# Predictions of a model fitted to DFT

Calculations on amorphous Sb34W13Te53 with ML-r²SCAN with HSE06's shift (remark: a learned potential made the glass; this method failed a lab check) yield a predicted Tauc gap of 0.77 eV. Calculations on Mn1 O6 Th2 [#14] (at 300 K) with ML-r²SCAN+U yield an isotopically pure lattice thermal conductivity of 4.4 W/(m K). With ML-r2SCAN, we obtain for In1 Nb1 Sn1 [#191] a plasma frequency of 4.12 eV. Calculations on Gd1 Te2 Tl1 [#166] with ML-r²SCAN+rVV10 and PBEsol yield an electronic permittivity of 10.9. Calculations on Br2 O3 Te1 Zn2 [#56] with ML-HSE06 yield a predicted band gap of 4.76 eV. Calculations on BaNaAgSb2 [P1] with ML-r2SCAN yield a predicted band gap of 0.00 eV. With ML-r2SCAN, we obtain for the Al–V antisite pair in Al1 Ba2 O6 V1 [#225] (charge: 0) an energy to exchange two nearby atoms of 0.38 eV. With ML-r2SCAN, we obtain for a neutral Na vacancy in Cs2NaAu2 [C2/c] (Na-rich) a formation energy of 0.58 eV.